Estimated by a model fitted to DFT

Calculations on Hf5Ge3(10-10) (P63/mcm)/AlP(100) (F-43m) with ML-estimated r2SCAN+rVV10 (remark: this method failed a lab check: work of separation) yield a W_sep of 3 J m⁻².
With ML-estimated r2SCAN+rVV10, we obtain for Fm-3m Co2MnGa(110) on Pm-3m CsPbF3(110) (remark: this method failed a lab check: work of separation) a W_sep of 0.9 J m⁻².
With ML-estimated r2SCAN+rVV10, we obtain for BaMoO3(111) (Pm-3m)/TiAl(101) (P4/mmm) a W_sep of 3.3 J m⁻².
Calculations on Sb2Te3(0001) (R-3m)/WS2(0001) (P63/mmc) with ML-estimated r2SCAN+rVV10 yield a W_sep of 0.3 J m⁻².
With ML-estimated r2SCAN+rVV10, we obtain for SrPd2(100) (Fd-3m)/Rh2P(100) (Fm-3m) a W_sep of 2.9 J m⁻².
Calculations on YCu5(11-21) (P6/mmm)/Pd2B(010) (Pnnm) with ML-estimated r2SCAN+rVV10 yield a W_sep of 3.2 J m⁻².
Calculations on TaP(101) (I41md)/TaC(100) (Fm-3m) with ML-estimated r2SCAN+rVV10 yield a W_sep of 2.2 J m⁻².
Calculations on R-3 BaSnF6(11-20) on P-3m1 SnS2(0001) with ML-estimated r2SCAN+rVV10 yield a W_sep of 0.2 J m⁻².
Calculations on NiGe(001) (Pnma)/SrHg(100) (Pm-3m) with ML-estimated r2SCAN+rVV10 yield a W_sep of 2 J m⁻².
Calculations on Pm-3m Ni3Si(110) on P-3m1 BaMg2Sb2(0001) with ML-estimated r2SCAN+rVV10 (remark: this method failed a lab check: work of separation) yield a W_sep of 2.4 J m⁻².
With ML-estimated r2SCAN+rVV10, we obtain for LaPt2(110) (Fd-3m)/BaTiO3(110) (P4mm) (remark: this method failed a lab check: work of separation) a W_sep of 1.6 J m⁻².
Calculations on WN(10-10) (P-6m2)/As2O5(100) (P212121) with ML-estimated r2SCAN+rVV10 (remark: this method failed a lab check: work of separation) yield a W_sep of 2.1 J m⁻².
Calculations on Fm-3m ScB12(110) on Fm-3m VH2(111) with ML-estimated r2SCAN+rVV10 yield a W_sep of 2.8 J m⁻².
With ML-estimated r2SCAN+rVV10, we obtain for P63/mmc CrSb(10-10) on P-31m CaSb2O6(10-12) (remark: this method failed a lab check: work of separation) a W_sep of 1.6 J m⁻².
With ML-estimated r2SCAN+rVV10, we obtain for Nb(110) (Im-3m)/TbHg(100) (Pm-3m) a W_sep of 3 J m⁻².
With ML-estimated r2SCAN+rVV10, we obtain for Fm-3m HoTe(100) on P4132 Ta3Al2C(100) a W_sep of 2 J m⁻².
Calculations on ZrC(100) (Fm-3m)/SmRh(110) (Pm-3m) with ML-estimated r2SCAN+rVV10 yield a W_sep of 2.5 J m⁻².
Calculations on Fm-3m Ag(100) on I4/mmm Sr4As2O(101) with ML-estimated r2SCAN+rVV10 (remark: this method failed a lab check: work of separation) yield a W_sep of 1 J m⁻².
With ML-estimated r2SCAN+rVV10, we obtain for Al(001) on LiGaO2(100) (β-NaFeO2 structure) (remark: this method failed a lab check: a work of adhesion's change between two substrates) a W_sep of 2 J m⁻².
With ML-estimated r2SCAN+rVV10, we obtain for Nb3S4(10-10) (P63/m)/Ir2P(110) (Fm-3m) a W_sep of 2.1 J m⁻².
With ML-estimated r2SCAN+rVV10, we obtain for a film of Cu(001) on CaMoO4(001) (remark: this method failed a lab check: a work of adhesion's change between two substrates) a W_sep of 0.7 J m⁻².
With ML-estimated r2SCAN+rVV10, we obtain for I41md NbP(103) on I4/mcm Ir3Si(101) a W_sep of 3.7 J m⁻².
With ML-estimated r2SCAN+rVV10, we obtain for TaN(10-10) (P-6m2)/CaGa4O7(100) (C2/c) (remark: this method failed a lab check: work of separation) a W_sep of 1.7 J m⁻².
With ML-estimated r2SCAN+rVV10, we obtain for In(101) (I4/mmm)/AgLaOS(001) (P4/nmm) (remark: this method failed a lab check: work of separation) a W_sep of 1.5 J m⁻².
Calculations on HfH2(101) (I4/mmm)/Ta2N(0001) (P-31m) with ML-estimated r2SCAN+rVV10 yield a W_sep of 3.7 J m⁻².
With ML-estimated r2SCAN+rVV10, we obtain for Ti3AlC2(0001) (P63/mmc)/Al2O3(11-23) (R-3c) (remark: this method failed a lab check: work of separation) a W_sep of 2.6 J m⁻².
With ML-estimated r2SCAN+rVV10, we obtain for a film of Ce(001) on SrVO3(110) (remark: this method has passed no lab check, and failed one on pairs that react) a W_sep of 2.8 J m⁻².
Calculations on VH2(110) (Fm-3m)/Ni2In3(10-10) (P-3m1) with ML-estimated r2SCAN+rVV10 yield a W_sep of 2.5 J m⁻².
With ML-estimated r2SCAN+rVV10, we obtain for P4/nmm SrTiN2(001) on I41/a BaWO4(001) a W_sep of 0.8 J m⁻².
With ML-estimated r2SCAN+rVV10, we obtain for Pd3Sn(111) (Pm-3m)/Mn5Ge3(10-10) (P63/mcm) a W_sep of 2.6 J m⁻².
With ML-estimated r2SCAN+rVV10, we obtain for Pmc21 AlInN2(100) [wurtzite (11-20)] on Pnma LaYO3(110) a W_sep of 2.5 J m⁻².
Calculations on Fm-3m Ir2P(110) on I4/mmm BaO2(001) with ML-estimated r2SCAN+rVV10 (remark: this method failed a lab check: work of separation) yield a W_sep of 1.5 J m⁻².